Machine-learning estimates for real and hypothetical materials.

Compound & Space group & Case & Method & Remark & Result \\
\hline
a-B0.9P0.1O1.6/single-layer MoS2 & - & - & ML-r2SCAN with hybrid band edges & a learned potential made the glass; this method failed a lab check & conduction band discontinuity (B0.9P0.1O1.6 minus MoS2) 3.65 eV \\
Be2 Hf1 O6 Zr1 & No. 14 & 300 K & ML-r²SCAN & - & lattice thermal conductivity without isotope scattering 6.7 W/(m·K) \\
Ge2 O1 Te1 & No. 13 & - & ML-HSEsol & - & high-frequency dielectric constant 15.2 \\
Ga1 H1 N4 Na1 O1 & No. 2 & (011)-oriented surface, from the bulk band edges & ML-r²SCAN & - & ionization potential (IP) 5.99 eV \\
Co(0001) on an orthorhombic perovskite-structured NaTaO3(120) substrate & - & - & ML-r2SCAN+rVV10 with HSE06 band edges & - & barrier height ΦBn 0.29 eV \\
a-Te-Ga-Ge (36 at.% Ga and 6 at.% Ge, balance Te) & - & - & ML-r2SCAN with HSE06's shift & a learned potential made the glass; this method failed a lab check & predicted optical gap E_opt from Tauc extrapolation 0.91 eV \\
bilayer ScS3 & - & - & ML-r2SCAN+rVV10 & this method failed a lab check & work of adhesion (Wad) 0.339 J/m² \\
Ag2 Ga2 S1 Te3 & No. 5 & - & ML-r2SCAN+rVV10 & - & bulk modulus B 52 GPa \\
Co3 O6 Y1 & No. 63 & - & ML-r²SCAN & - & modulus of rigidity 96 GPa \\
Sb3Pb on amorphous Al2O3 & - & - & ML-r²SCAN & a learned potential made the glass & unrelaxed work of adhesion 0.24 J/m² \\
BaSnO3/CaHfO3 on BaZrO3(001) & - & - & an ML model of a dielectric-dependent hybrid + spin-orbit coupling & this method failed a lab check & VBM of BaSnO3 relative to CaHfO3 -0.05 eV \\
majindeite (Mg2Mo3O8) & - & - & ML-r²SCAN & - & static relative permittivity 12.2 \\
ScB2(10-11) [P6/mmm] deposited on AgGaTe2(101) [I-42d] & - & - & ML-r2SCAN+rVV10 with HSE06 band edges & this method failed a lab check & barrier height ΦBn 0.42 eV \\
Ca3 Ga7 Pd4 & No. 12 & (20-1)-oriented surface & ML-r2SCAN+rVV10 & - & work function Φ 3.81 eV \\
Ag1 Cs2 S4 V1 & No. 148 & - & ML-r²SCAN & - & predicted electronic band gap 1.60 eV \\
Ge3 Ni12 Pt4 Ti2 W3 & No. 123 & (102)-oriented surface & an ML model of the study of adsorption in HSE06 (starting from r2SCAN's structures) & - & E_ads of CO (HSE06) -2.05 eV \\